Estimated by a model fitted to DFT

- magnesium oxide (MgO) (#225), vacancy-mediated Br diffusion on the O sublattice, rock-salt, charge state +3: ML-estimated r2SCAN migration barrier 2.63 eV
- gallium antimonide (GaSb) (#216), interstitial Au diffusion, zinc-blende, charge state +1: surrogate r2SCAN migration barrier 0.36 eV
- ZrO2 (P21/c), Be migration by the vacancy mechanism, monoclinic, on Zr's site, paired with a vacancy of Zr, charge -6: ML-predicted r2SCAN migration barrier 1.84 eV
- TiO2 (P42/mnm), Mo migration by the interstitial mechanism, rutile, charge +2: ML-r2SCAN migration barrier 1.71 eV